# Properties predicted by machine learning for real and hypothetical materials (not calculations)

Calculations on CeTi9Al4O26 (space group #187) with ML-r²SCAN yield an ε_elec from r2SCAN of 5.8.
With ML-HSE06 + SOC, we obtain for Al0.5625Ga0.4375Sb/AlSb on InP0.625Sb0.375(001) (remark: this method failed a lab check) a conduction band offset ΔE_c (positive if lower in Al0.5625Ga0.4375Sb) of 0.0 eV.
With ML-HSE, we obtain for lanthanum incorporated on the praseodymium sublattice (La_Pr) in praseodymium(III) nitride (space group #59) (remark: further charges may be stable; 4f levels left out) an acceptor ionization energy (0/−) of 1.3 eV.
With ML-r2SCAN+rVV10, we obtain for the strontium(111)/strontium molybdate (112) interface (remark: this method failed a lab check) an ideal work of separation (W_sep) of 1.2 J m⁻².
With ML-r²SCAN, we obtain for ZrSn on amorphous Al2O3 (remark: a learned potential made the glass) a work of adhesion W_ad for rigid separation of 1.1 J m⁻².
Calculations on La5Au2Bi3Sb2 (space group #164) with ML-r²SCAN yield a ħω_p of 0.8 eV.
With ML-r2SCAN with HSE06's shift, we obtain for amorphous Si61Ba25Sr14 oxynitride with 50% N (remark: a learned potential made the glass; this method failed a lab check) a predicted Tauc optical gap of 4.1 eV.
Calculations on AsC18OF17 (space group #33) with ML-r2SCAN+rVV10 yield a m_e* of 5 mₑ.
Calculations on RbCeGa4H14 (space group #226) with ML-r²SCAN yield a m_e* of 16 mₑ.
Calculations on lithium incorporated on the beryllium sublattice (Li_Be) in Be2SnGeAs4 (space group #82) with ML-HSE (remark: further charges may be stable) yield an acceptor ionization energy (0/−) of 0.0 eV.
Calculations on a tellurium antisite on the cadmium site (Te_Cd) in cadmium(II) telluride (space group #181) with ML-DD-RSH-CAM (remark: further charges may be stable) yield an acceptor ionization energy (0/−) of 1.0 eV.
With ML-HSE, we obtain for Tm2TeS2 (space group Cmce) (remark: 4f levels left out) a predicted band gap of 2.1 eV.
With ML-r²SCAN, we obtain for Gd3Zn2In2Ni4 (space group #187) an intrinsic resistivity at 300 K of 45 uOhm cm.
With ML-r2SCAN+rVV10, we obtain for a TaIrZn(111) slab (space group #125) a WF of 4.4 eV.
Calculations on Ti3NbP8 (space group #160) with ML-r²SCAN yield an incompressibility of 139 GPa.
With ML-HSE06 + SOC, we obtain for Ag2CdSnSe3Te (space group #8) a m_e* of 0.08 mₑ.
With ML-r2SCAN+U, we obtain for a double perovskite La2CoTiO6(010) slab a surface energy per unit area of 1.2 J m⁻².
Calculations on Ba2InGaN (space group #143) with ML-HSE yield a predicted band gap of 0.0 eV.
Calculations on a neutral gallium vacancy defect (Vac_Ga) in SrIrGa6 (space group #123) (Ga-rich) with ML-r²SCAN yield a ΔE_f of 1.2 eV.
Calculations on a Rb3Ca2SbO6(111) slab (space group #12) with ML-r²SCAN yield an IP of 3.1 eV.
With ML-r2SCAN with HSE06 band edges, we obtain for F on O's site in Ca5ZnO6 (space group C2/m) (in the growth that favours it most) (remark: further charges may be stable) an E_form (E_F at midgap) of 0.0 eV.
Calculations on the calcium molybdate (101) (I4_1/a)/barium oxide (100) (Fm-3m) heterojunction, lattice match 2 with ML-r2SCAN+rVV10 with HSE06 band edges yield a valence band offset ΔE_v (positive if lower in BaO) of -2.4 eV.
Calculations on P63/mmc La(0001) on Fm-3m RbI(110) with ML-r2SCAN+rVV10 (remark: this method failed a lab check) yield a separation work of 0.4 J m⁻².
With ML-r²SCAN, we obtain for the (114) surface of ScCu2P2 (space group I4/mmm) a WF of 4.4 eV.